Estimated by a model fitted to DFT

antiferrodistortive strontium titanium oxide, antimony-on-strontium substitution neighboring interstitial chromium by estimated hybrid DFT (HSE06) (remark: shallow levels aren't counted) => transition level above valence band (+2/+1) 2.94 eV
baddeleyite (zirconium oxide), phosphorus-on-zirconium substitution neighboring an oxygen vacancy by estimated hybrid DFT (HSE06) (remark: shallow levels aren't counted) => transition level above valence band (+1/0) 4.05 eV
m-hafnium dioxide, tantalum-on-hafnium substitution neighboring interstitial carbon by estimated hybrid DFT (HSE06) (remark: shallow levels aren't counted) => transition level above valence band (-2/-3) 5.41 eV
4H-carborundum, gallium-on-silicon substitution neighboring a molybdenum-on-carbon substitution by surrogate hybrid DFT (HSE06) (remark: shallow levels aren't counted) => transition level above valence band (+1/0) 2.05 eV
wurtzite aluminium nitride, iron-on-aluminum substitution neighboring a selenium-on-nitrogen substitution by ML-estimated hybrid DFT (HSE06) (remark: shallow levels aren't counted) => transition level above valence band (+1/0) 2.52 eV
α-quartz silicon dioxide (P3$_{2}$21, no. 154), phosphorus-on-oxygen substitution neighboring a sulfur-on-oxygen substitution by surrogate hybrid DFT (HSE06) (remark: shallow levels aren't counted) => transition level above valence band (0/-1) 4.18 eV
β-trisilicon tetranitride, iron-on-silicon substitution neighboring a lutetium-on-silicon substitution by estimated hybrid DFT (HSE06) (remark: shallow levels aren't counted) => transition level above valence band (-2/-3) 4.5 eV
monoclinic gallia, copper-on-gallium substitution neighboring a germanium-on-gallium substitution by estimated hybrid DFT (HSE06) (remark: shallow levels aren't counted) => transition level above valence band (+2/+1) 0.25 eV
rock salt magnesia, boron-on-magnesium substitution neighboring the magnesium self-interstitial by estimated hybrid DFT (HSE06) (remark: shallow levels aren't counted) => transition level above valence band (+3/+2) 4.15 eV
alpha-Al2O3 (R-3c), W on Al's site next to interstitial Cl by surrogate hybrid DFT (HSE06) (remark: shallow levels aren't counted) => transition level above valence band (+4/+3) 1.58 eV
cuprite (dicopper oxide), lutetium-on-copper substitution neighboring a molybdenum-on-copper substitution by ML-predicted hybrid DFT (HSE06) (remark: shallow levels aren't counted) => transition level above valence band (+2/+1) 1 eV
rutile stannic oxide (P4$_{2}$/mnm, no. 136), titanium-on-tin substitution neighboring interstitial nickel by ML-predicted hybrid DFT (HSE06) (remark: shallow levels aren't counted) => transition level above valence band (+3/+2) 0.06 eV